Formula  Space group  System  Functional  Remark  Result
BL Nb2AgTe4  -  -  ML-r2SCAN+rVV10  this method failed a lab check  interlayer separation energy 0.449 J/m^2
Mo4ZnTe4Se4  F-43m  -  ML-r2SCAN+rVV10  -  mh 4.0 m_e
Ga2Cu2Te3O  C2  -  ML-r2SCAN  -  lattice contribution to the thermal conductivity at 300 K (directional average, single isotope per element, r2SCAN + BTE) 4.6 W/m·K
Rh5Pt5Mn5Sc3Y2  R-3m  -  ML-r2SCAN  -  K0 149 GPa
monolayer SnO supported on IrO2(110)  -  -  ML-r2SCAN+rVV10  -  work of separation without relaxation 2.11 J/m^2
Ag(001) on Si-ended Mo5Si3(110) (W5Si3 structure)  -  -  ML-r2SCAN+rVV10  this method failed a lab check  work of separation (WoS) 2.07 J/m^2
β-(Al0.375Ga0.625)2O3/β-Al0.75In0.5Ga0.75O3 heterostructure, pseudomorphic on β-Al0.5Ga1.5O3(−201)  -  -  an ML model of a dielectric-dependent hybrid+SOC  this method failed a lab check  VBO (β-Al0.75Ga1.25O3 relative to β-Al0.75In0.5Ga0.75O3) -0.46 eV
Al5Mn  P2/m  (001) surface plane  an ML model of the study of adsorption in HSE06+D4 (starting from r2SCAN's structures)  -  H2O adsorption energy (HSE06+D4) -0.53 eV
LaSe on an AlSb(001) substrate  -  -  ML-r2SCAN  -  energy per unit interface area 0.22 J/m^2
ThCo2Sn2  P-6  (11-21) surface  ML-RPBE  -  RPBE adsorption energy of H -0.64 eV
Pb3Al electrode on Al2O3  -  -  ML-r2SCAN  a learned potential made the glass  ideal work of separation with unrelaxed surfaces 0.49 J/m^2
Ac2La6Ga9Ge9Ir12Pt2  P-4m2  -  ML-r2SCAN  -  K0 132 GPa
body-centered cubic Na(110)/tetragonal Zr2Si(001)  -  -  ML-r2SCAN+rVV10  this method failed a lab check  work of interfacial separation 1.28 J/m^2
non-crystalline Hf0.41Zr0.39La0.15Y0.05O1.9  -  -  ML-r2SCAN+rVV10  a learned potential made the glass  per-atom formation energy -3.74 eV/atom
tetragonal TeO2(101)/orthorhombic Sb2Se3(100) heterointerface  -  -  ML-r2SCAN+rVV10 with HSE06 band edges  -  VBO (TeO2 relative to Sb2Se3) -1.54 eV
β-Ga2O3/β-Al1.5Ga0.5O3 on β-Ga2O3(010)  -  -  an ML model of a dielectric-dependent hybrid+SOC  this method failed a lab check  VBO (β-Ga2O3 relative to β-Al1.5Ga0.5O3) 0.13 eV